Learned estimates of DFT results for possibly hypothetical materials

1. Sr21Eu2O24 (strontium europium oxide) (P2/m): ML-r2SCAN m_e* 21.1 m0